Estimates, from a fitted model

Each compound, then its ML-estimated Debye characteristic temperature [K]
Cmcm Nd2Ge3Sb2: 270
Na2Al2SiS6: 300
Ce0.833Y0.017Fe4Sb12: 300
Li0.3TaS1.2Be0.8: 350
GeAu: 180
Na0.51K0.49Fe2As2: 240
Ag0.98Mn0.96Ga0.25As0.75: 220
CsCu2H3W2O10: 290
Fe0.5Mn0.5: 450
Ni6W6N: 410
SmBiAu: 180
Ca0.9La0.1Al3Pd2: 390
Ag3Zn2SbS6: 230
SmNiSb: 300
Pm-3m InCo3As: 320
YTlAg4: 210
ScSiPt: 310
cubic V0.12Ti0.88 (#229): 300
Ba2Ca2Sb3: 200
LaCuSb1.96I0.04: 230
Nb0.81Ti0.19FeSb: 380
Eu0.98Yb0.02Ni2Si2: 330
TiNb2Sb: 300
LaNiB2: 440
K2S0.5O1.5: 260
LiFeSb: 260
ZnBi2: 140
Dy2Pt2O7: 400
Tb5(RuSb)2: 210
HfPd2Ge: 210
Te0.4Cd0.6S2: 210
BiScS: 210